Compound; Space group; Case; Functional; Remark; Result
Dy1 La2 Ni3 Rh8 Sn5; P4̄2m, tetragonal; -; ML-r2SCAN meta-GGA; -; shear modulus 48.4 GPa
H₂GeCO; Cmc2₁, orthorhombic; -; ML-r2SCAN+rVV10; -; shear modulus 20.6 GPa
melt-quenched amorphous GaAgSeS (atomic ratio Ga:Ag:Se:S = 38:17:24:21); -; -; ML-r2SCAN meta-GGA; a learned potential made the glass; static dielectric constant 15.1
Be1 Se11 V4; Pnma, orthorhombic; -; ML-r2SCAN meta-GGA; -; predicted band gap 0.00 eV
Cd2Cr(BO3)3; C2/c; -; ML-HSE06 hybrid DFT; -; predicted band gap 1.63 eV
Ni2 P3 S6 Te4; P3, trigonal; -; ML-HSE06 hybrid DFT; -; predicted band gap 0.58 eV
P4mm BaTiO3(100) on Fm-3m BaO(100); -; -; ML-r2SCAN+rVV10 with HSE06 band edges; -; valence offset (film less substrate) -0.06 eV
Bi2 Cu1 K1 O2 S2; P1̄, triclinic; -; ML-HSE06 hybrid DFT; -; predicted band gap 1.83 eV
melt-quenched amorphous Ta–Ga–La–O (21.9 at.% Ta, 6.6 at.% Ga, 2.8 at.% La and 68.8 at.% O); -; -; ML-r2SCAN meta-GGA; a learned potential made the glass; static dielectric constant 16.8
Al2 O4 Y1(011̄2) surface; R3̄m, rhombohedral; -; ML-r2SCAN meta-GGA; -; work function 3.02 eV
Cu2 Hg6 S7; P4mm, tetragonal; -; ML-r2SCAN+rVV10; -; predicted band gap 0.00 eV
Pb1 Se4 W1; Cmm2, orthorhombic; Se antisite on the W site; ML-DD-RSH-CAM; further charges may be stable; transition level above valence band (0/-1) 0.93 eV
Ag3 Sn2(1 1 0) surface; Cmce, orthorhombic; -; an ML model of the study of adsorption in HSE06 (starting from r2SCAN's structures); -; adsorption energy of CO by HSE06 -0.19 eV
Bi7 Ga1 O48 W12; R3, rhombohedral; -; ML-HSE06 hybrid DFT; -; electronic permittivity 3.88
Sc (scandium); P6/mmm, hexagonal; dilute Ru impurity; ML-r2SCAN meta-GGA; -; heat of solution from its element -0.56 eV
Ca2 Cu2 Ga1 La2 Zn1; F4̄3m, cubic; -; ML-r2SCAN meta-GGA; -; energy of formation -0.25 eV/atom